ML-r²SCAN with hybrid band edges gives the amorphous AlScO3/ML MoSe2 interface (remark: a learned potential made the glass; this method failed a lab check) an electron barrier of 2.22 eV.
ML-r²SCAN with hybrid band edges predicts that the amorphous Al0.6Sn0.4O1.46N0.16/GaN interface (remark: a learned potential made the glass; this method failed a lab check) has an electron barrier of 0.11 eV.
ML-r²SCAN with hybrid band edges predicts that the amorphous Zr0.9Y0.1O1.95/ML WS2 interface (remark: a learned potential made the glass; this method failed a lab check) has an electron barrier of 1.61 eV.
ML-r²SCAN with hybrid band edges predicts that the amorphous Ga0.7Al0.3O1.5/3C-SiC interface (remark: a learned potential made the glass; this method failed a lab check) has an electron barrier of 0.41 eV.
ML-r²SCAN with hybrid band edges gives the amorphous LuO1.29N0.14/Ge interface (remark: a learned potential made the glass; this method failed a lab check) an electron barrier of 2.36 eV.
ML-r²SCAN with hybrid band edges gives the amorphous NbO1.82N0.45/InGaP2 interface (remark: a learned potential made the glass; this method failed a lab check) an electron barrier of 0.33 eV.
ML-r²SCAN with hybrid band edges gives the amorphous Tm2O3/GaSb interface (remark: a learned potential made the glass; this method failed a lab check; 4f levels left out) an electron barrier of 2.13 eV.
ML-r²SCAN with hybrid band edges gives amorphous Tb2Sn2O7 on 4H-SiC (remark: a learned potential made the glass; this method failed a lab check; 4f levels left out) an electron barrier of -1.10 eV.
ML-r²SCAN with hybrid band edges gives the amorphous LaO0.91N0.39/InAs interface (remark: a learned potential made the glass; this method failed a lab check) an electron barrier of 2.09 eV.
ML-r²SCAN with hybrid band edges gives the amorphous Sm0.7Ta0.3O2.15/GaN interface (remark: a learned potential made the glass; this method failed a lab check; 4f levels left out) an electron barrier of 1.68 eV.
ML-r²SCAN with hybrid band edges gives the amorphous TixSi1−xO2 (x = 0.7)/SiGe3 interface (remark: a learned potential made the glass; this method failed a lab check) an electron barrier of 1.21 eV.
ML-r²SCAN with hybrid band edges predicts that the amorphous La0.7Er0.3O1.5/ML WSe2 interface (remark: a learned potential made the glass; this method failed a lab check; 4f levels left out) has an electron barrier of 3.02 eV.